crystal, space group, system, theory, ionization potential [eV]
AlGeSbS4, P21/m, "(001) facet, from the bulk band edges", ML-HSE06 hybrid DFT, 5.81
NaLu3Si2O9, P21/c, "(11-1) facet, from the bulk band edges", ML-HSE06 hybrid DFT, 7.54
La3ZnGaS7, P63, "(11-20) surface, from the bulk band edges", ML-HSE06 hybrid DFT, 4.86
Sc2AlBiW2O12, C2/c, "(13-3) facet, from the bulk band edges", ML-r2SCAN meta-GGA, 7.27
Na4Cd3V3O12Cl, P-43n, "(110) facet, from the bulk band edges", ML-r2SCAN meta-GGA, 7.15
tellurium disulfide, R-3m, "(11-20) facet, from the bulk band edges", ML-r2SCAN+rVV10, 5.48
Cu2MgSiSe4, Pmn21, "(110) surface, from the bulk band edges", ML-r2SCAN meta-GGA, 4.92
TlZnScS3, Cmcm, "(131) surface, from the bulk band edges", ML-HSE06 hybrid DFT, 5.78
ZnMnIn2O6, R3, "(11-26) facet, from the bulk band edges", ML-r2SCAN+U, 7.00
YAs3S6, P21/m, "(100) facet, from the bulk band edges", ML-r2SCAN+rVV10, 5.24
CaLa2PtSe2O10, P-1, "(1-11) facet, from the bulk band edges", ML-r2SCAN meta-GGA, 5.67
Hg2Mg2BeTe5, I-4m2, "(100) facet, from the bulk band edges", ML-r2SCAN+rVV10, 5.33
zirconyl fluoride, Pnna, "(100) facet, from the bulk band edges", ML-r2SCAN meta-GGA, 8.95
NaAgCuF6, P42nm, "(110) surface, from the bulk band edges", ML-r2SCAN meta-GGA, 8.15
KV(SeO4)2, C2/m, "(100) facet, from the bulk band edges", ML-HSE06 hybrid DFT, 8.60
Ba6Sr3MoW2O18, R-3, "(11-20) facet, from the bulk band edges", ML-HSE06 hybrid DFT, 4.72